Rough figures, taken from calculations and perturbed at random

When Ge_{Si}-Li_{i} in α-quartz silica is calculated with approximate DFT-HSE06, the association energy (neutral defects, energy released on pairing) is 1.36 eV.

We ran approximate DFT-HSE06 on B on Ga's site next to In on Ga's site in zinc-blende GaAs (space group F-43m) and found that its association energy (EF at midgap, energy released on pairing) is -0.04 eV.

We ran approximate DFT-HSE06 on O_{C}-Ti_{Si} in 4H-silicon carbide (space group P6_3mc) and found that its association energy (O_{C}^{×} + Ti_{Si}^{×} -> (O_{C}-Ti_{Si})^{×}, energy released on pairing) is 1.68 eV.

We ran approximate DFT-HSE06 on Mg_{Hf}-Ta_{Hf} in ordered Hf0.5Zr0.5O2 (space group Pc) (an ordered alloy) (remark: some electrons of Mg_Hf–Ta_Hf(-5) may be the host's own; Mg_Hf–Ta_Hf(-5) may not be converged; some electrons of Ta_Hf(-3) may be the host's own) and found that its association energy (Mg_{Hf}′′ + Ta_{Hf}′′′ -> (Mg_{Hf}-Ta_{Hf})′′′′′, energy released on pairing) is -0.91 eV.

We ran approximate DFT-HSE06 on N_{O}-Sc_{Zr} in monoclinic zirconium dioxide and found that its association energy (N_{O}′ + Sc_{Zr}′ -> (N_{O}-Sc_{Zr})′′, energy released on pairing) is -0.25 eV.

When Mg_{Al}-Cu_{i} in corundum (aluminum oxide) is calculated with approximate DFT-HSE06 (remark: Mg_Al–Cu_i(+2) can rearrange into a lower defect; Mg_Al–Cu_i can rearrange into a lower defect), the association energy (Mg_{Al}′ + Cu_{i}^{•••} -> (Mg_{Al}-Cu_{i})^{••}, energy released on pairing) is 1.44 eV.

We ran approximate DFT-HSE06 on Ca_{La}-H_{i} in rhombohedral perovskite LAO and found that its association energy (EF at the CBM, energy released on pairing) is -0.03 eV.

We ran approximate DFT-HSE06 on Zr_{Hf}-O_{i} in monoclinic hafnia (space group P2_1/c) and found that its association energy (Zr_{Hf}^{×} + O_{i}^{••} -> (Zr_{Hf}-O_{i})^{••}, energy released on pairing) is 0.27 eV.

When Al on Zn's site next to interstitial H in zinc-blende ZnSe (space group F-43m) is calculated with approximate DFT-HSE06, the association energy (EF at the VBM, energy released on pairing) is -0.72 eV.

When C_{Si}-P_{Ge} in zinc blende Si0.5Ge0.5 (an ordered alloy) is calculated with approximate DFT-HSE06 (remark: C_Si–P_Ge(+1) can rearrange into a lower defect; C_Si(0) can rearrange into a lower defect), the association energy (EF at midgap, energy released on pairing) is -0.31 eV.

We ran approximate DFT-HSE06 on P on Si's site next to Ti on Si's site in β-Si3N4 (space group P63/m) (remark: some electrons of P_Si–Ti_Si(-5) may be the host's own; P_Si–Ti_Si(-5) may not be converged; some electrons of P_Si(-3) may be the host's own) and found that its association energy (P_{Si}′′′ + Ti_{Si}′′ -> (P_{Si}-Ti_{Si})′′′′′, energy released on pairing) is -0.92 eV.

We ran approximate DFT-HSE06 on F_{O}-O_{N} in sinoite (disilicon dinitride oxide) and found that its association energy (F_{O}^{•} + O_{N}^{•} -> (F_{O}-O_{N})^{••}, energy released on pairing) is -0.85 eV.

We ran approximate DFT-HSE06 on Ge_{Al}-Mg_{Al} in w-aluminum nitride and found that its association energy (neutral defects, energy released on pairing) is 5.53 eV.

When B_{Ga}-v_{Ga} in wurtzite gallium nitride is calculated with approximate DFT-HSE06 (remark: B_Ga–v_Ga can rearrange into a lower defect), the association energy (B_{Ga}^{×} + v_{Ga}^{×} -> (B_{Ga}-v_{Ga})^{×}, energy released on pairing) is 0.02 eV.

We ran approximate DFT-HSE06 on Cd_{In}-H_{i} in zinc blende indium phosphide and found that its association energy (EF at midgap, energy released on pairing) is 1.01 eV.

We ran approximate DFT-HSE06 on Zr_{Ga}-v_{O} in beta-gallium(III) oxide (space group C2/m) (remark: Zr_Ga–v_O(+3) has rearranged away from the named sites) and found that its association energy (Zr_{Ga}^{•} + v_{O}^{••} -> (Zr_{Ga}-v_{O})^{•••}, energy released on pairing) is -0.73 eV.

We ran approximate DFT-HSE06 on C on Si's site next to interstitial N in diamond cubic Si (space group Fd-3m) and found that its association energy (C_{Si}^{×} + N_{i}^{×} -> (C_{Si}-N_{i})^{×}, energy released on pairing) is 1.16 eV.

When Te on P's site next to Zn on Ga's site in zinc-blende GaP (space group F-43m) is calculated with approximate DFT-HSE06, the association energy (Te_{P}^{•} + Zn_{Ga}′ -> (Te_{P}-Zn_{Ga})^{×}, energy released on pairing) is 0.51 eV.

When Sn_{In}-Ti_{In} in cubic indium(III) oxide is calculated with approximate DFT-HSE06, the association energy (Fermi level at the host's own trapped hole's level, energy released on pairing) is -0.2 eV.

When v_{Zn}-H_{i} in zinc blende ZnS (space group F-43m) is calculated with approximate DFT-HSE06, the association energy (neutral defects, energy released on pairing) is 3.54 eV.

When v_{B}-H_{i} in cubic boron arsenide (space group F-43m) is calculated with approximate DFT-HSE06, the association energy (neutral defects, energy released on pairing) is 2.72 eV.

We ran approximate DFT-HSE06 on P_{Ge}-v_{Ge} in diamond-cubic germanium and found that its association energy (P_{Ge}^{•} + v_{Ge}′ -> (P_{Ge}-v_{Ge})^{×}, energy released on pairing) is 0.52 eV.

When Al_{Zn}-v_{In} in IGZO (space group P2/m) (an ordered alloy) is calculated with approximate DFT-HSE06 (remark: Al_Zn–v_In can rearrange into a lower defect), the association energy (EF at midgap, energy released on pairing) is 0.74 eV.

When F on O's site next to Zn on Sn's site in rutile SnO2 (space group P42/mnm) is calculated with approximate DFT-HSE06, the association energy (F_{O}^{•} + Zn_{Sn}′ -> (F_{O}-Zn_{Sn})^{×}, energy released on pairing) is 1.48 eV.

When C_{B}-C_{B} in h-boron nitride (space group P6_3/mmc) is calculated with approximate DFT-HSE06, the association energy (C_{B}^{×} + C_{B}^{×} -> (C_{B}-C_{B})^{×}, energy released on pairing) is 0.2 eV.

When Zr_{Y}-O_{i} in cubic yttria (space group Ia-3) is calculated with approximate DFT-HSE06, the association energy (Zr_{Y}^{×} + O_{i}′′ -> (Zr_{Y}-O_{i})′′, energy released on pairing) is 0.36 eV.

When Na_{Cd}-H_{i} in cubic cadmium telluride is calculated with approximate DFT-HSE06, the association energy (neutral defects, energy released on pairing) is 1.91 eV.

When Nb_{Mo}-v_{S} in 2H-molybdenum disulphide (space group P6_3/mmc) is calculated with approximate DFT-HSE06, the association energy (Nb_{Mo}′ + v_{S}^{×} -> (Nb_{Mo}-v_{S})′, energy released on pairing) is 0.4 eV.

When N_{O}-Y_{Ti} in anatase titanium dioxide is calculated with approximate DFT-HSE06, the association energy (N_{O}′ + Y_{Ti}′ -> (N_{O}-Y_{Ti})′′, energy released on pairing) is -0.7 eV.

When Mo on W's site next to a vacancy of Se in 2H-WSe2 (space group P63/mmc) is calculated with approximate DFT-HSE06, the association energy (Mo_{W}^{×} + v_{Se}^{×} -> (Mo_{W}-v_{Se})^{×}, energy released on pairing) is 0.19 eV.

We ran approximate DFT-HSE06 on v_{O}-v_{O} in hexagonal lanthana (space group P-3m1) and found that its association energy (v_{O}^{•} + v_{O}^{•} -> (v_{O}-v_{O})^{••}, energy released on pairing) is -0.54 eV.